Calculated results with some random noise added

approximate HSE06 predicts that a pair made of a Be dopant on a Si site and a P dopant on a C site in 4H-SiC has a (0/-1) level relative to the valence band maximum of 0.71 eV.
approximate HSE06 gives a pair made of an Al dopant on a Ga site and a C dopant on a Ga site in wurtzite GaN a binding energy E_b (Al_Ga⁰ + C_Ga⁺¹ -> (Al_Ga-C_Ga)⁺¹, isolated defects minus complex) of 0.09 eV.
approximate HSE06 gives Si on Al's site next to Zn on Al's site in wurtzite AlN (P63mc) a binding energy E_b (Fermi energy at the valence band edge, isolated defects minus complex) of 0.1 eV.
approximate HSE06 predicts that C on O's site next to C on O's site in HfO2 (Pca21) (remark: a level of C_O–C_O may be missing) has a binding energy E_b (C_O⁰ + C_O⁰ -> (C_O-C_O)⁰, isolated defects minus complex) of 5.19 eV.